Crystal	Space group	Case	Functional	Remark	Result
BaCaGa2AgF13	C2	(30-1) surface, from the bulk band edges	ML-hybrid DFT (HSE06)	-	E_vac − E_VBM 10.1 eV
YAu on diamond(001)	-	-	ML-r2SCAN with HSE06 band edges	this method failed a lab check	n-type Schottky barrier 4.5 eV
Zn3HgGe2O8	I-42d	interstitial Zn, in the growth that favours it most	ML-r2SCAN with HSE06 band edges	further charges may be stable	formation energy (E_F = E_g/2) 0.6 eV
triclinic AlGaCuSiAsP₃	P1	-	an ML model of an optimally tuned hybrid with spin-orbit coupling	-	predicted band gap 0.7 eV